We used a machine-learned model to estimate what the named method would give for every value below; these are not calculations or measurements. Some random noise has been added.

In this work, the relaxed separation work (lower of the values for leaving the impurity on the film or on the substrate) for Au(111)/HfO$_{2}$(-111) (baddeleyite structure) with a sheet density of 9.2e14 sulfur atoms per cm² between film and substrate (remark: not checked against measurements) at the estimated r2SCAN meta-GGA level is 0.1 J/m^2.
If estimated r2SCAN meta-GGA is used for the Co(0001)/TiN(110) (rock salt structure) interface with oxygen at a coverage of 1/3 ML (remark: not checked against measurements), the resulting relaxed separation work is 1.2 J/m^2.
Property: pairing energy (neutral pair from neutral constituents, isolated defects minus complex); system: a nearest-neighbor Fe_Ge–N_i pair in α-germanium; estimated HSE06 hybrid DFT value: 1.8 eV.
Result for a dopant-vacancy complex of composition N3GeV in diamond cubic Si, estimated HSE06 hybrid DFT level, vacancy-dopant cluster binding energy (amount by which the neutral cluster lies below all its isolated neutral parts): about 8.1 eV.
